Y3Sc2Al3N8 (Cm) | ML-r2SCAN+SOC | r2SCAN gap with the coupling 1.7 eV
Al2Zn2Cd2Te7 (I-4) | ML-r2SCAN+SOC | r2SCAN gap with the coupling 1.7 eV
PbGeO4 (Cmmm) | ML-r2SCAN+SOC | r2SCAN gap with the coupling 0.3 eV
RbNa3(BrO3)4 (R32) | ML-r2SCAN+SOC | r2SCAN gap with the coupling 4.5 eV
CoCu$_{3}$NiW$_{2}$O$_{11}$ (P-1, #2) | ML-r2SCAN+SOC | r2SCAN gap with the coupling 0.7 eV
Rb5BrClF3 (C2221) | ML-r2SCAN+SOC | r2SCAN gap with the coupling 5.0 eV
ordered Sr$_{0.5}$Ca$_{0.5}$BeCdHgTe$_{4}$ (P2/c, #13) | ML-r2SCAN+SOC | r2SCAN gap with the coupling 1.1 eV
CH$_{6}$N$_{2}$OSe (P2$_{1}$/c, #14) | ML-r2SCAN+SOC | r2SCAN gap with the coupling 3.5 eV
Na2GaSb2 (Pnma) | ML-r2SCAN+SOC | r2SCAN gap with the coupling 0.8 eV
C$_{8}$H$_{9}$BrIn$_{2}$O$_{4}$ (P-1, #2) | ML-r2SCAN+SOC | r2SCAN gap with the coupling 3.4 eV
SrScNaTeSe$_{2}$ (Cmcm, #63) | ML-r2SCAN+SOC | r2SCAN gap with the coupling 1.0 eV
NaAgCdSe2 (P3m1) | ML-r2SCAN+SOC | r2SCAN gap with the coupling 0.3 eV
Li$_{2}$PtSe$_{2}$ (Cmc2$_{1}$, #36) | ML-r2SCAN+SOC | r2SCAN gap with the coupling 1.1 eV
C$_{17}$H$_{15}$AtO$_{2}$S (P-1, #2) | ML-r2SCAN+SOC | r2SCAN gap with the coupling 2.7 eV
La3Ge2Sb7Te17 (R3m) | ML-r2SCAN+SOC | r2SCAN gap with the coupling 0.4 eV
Rb$_{5}$Se$_{3}$ (I4/m, #87) | ML-r2SCAN+SOC | r2SCAN gap with the coupling 0.8 eV
CsSbS6 (P21/c) | ML-r2SCAN+SOC | r2SCAN gap with the coupling 1.9 eV
Li$_{2}$LuCrO$_{4}$(PO$_{4}$) (Ibca, #73) | ML-r2SCAN+SOC | r2SCAN gap with the coupling 2.8 eV
ordered BeGe$_{0.5}$Si$_{0.5}$As$_{2}$ (I-4, #82) | ML-r2SCAN+SOC | r2SCAN gap with the coupling 0.7 eV
SrCaPtS$_{3}$ (Imm2, #44) | ML-r2SCAN+SOC | r2SCAN gap with the coupling 0.8 eV
hafnium pyroarsenate (HfAs$_{2}$O$_{7}$) (Pa-3, #205) | ML-r2SCAN+SOC | r2SCAN gap with the coupling 4.8 eV
C5H9EuN2O8 (P-1, No. 2) | ML-r2SCAN+SOC | r2SCAN gap with the coupling 0.8 eV
BrCl$_{5}$ (Cmc2$_{1}$, #36) | ML-r2SCAN+SOC | r2SCAN gap with the coupling 2.4 eV
BaCdAsF (P4/nmm, #129) | ML-r2SCAN+SOC | r2SCAN gap with the coupling 1.2 eV